Values estimated by a neural network for known or invented materials (not simulated directly):

ML-r2SCAN+U predicts that Ca3Co(TeO3)4 (P2_1/c, monoclinic) has a Poisson ratio of 0.30.
ML-DFT-r2SCAN gives ScPt5Si (P4/mmm, tetragonal) a Poisson ratio of 0.32.
ML-DFT-r2SCAN predicts that Ca2WSe3 (P-1, triclinic) has a Poisson ratio of 0.27.
ML-DFT-r2SCAN predicts that Mg2PdSn (P4/mmm, tetragonal) has a Poisson ratio of 0.38.
ML-DFT-r2SCAN predicts that Sc2RhCuAl4 (Amm2, orthorhombic) has a Poisson ratio of 0.26.
ML-r2SCAN+rVV10 predicts that C6H12CaO14Si2 (P-1, triclinic) has a Poisson ratio of 0.30.
ML-DFT-r2SCAN gives HfMnC2 (R-3m, rhombohedral) a Poisson ratio of 0.21.
ML-DFT-r2SCAN gives TiPtCuGe (F-43m, cubic) a Poisson ratio of 0.44.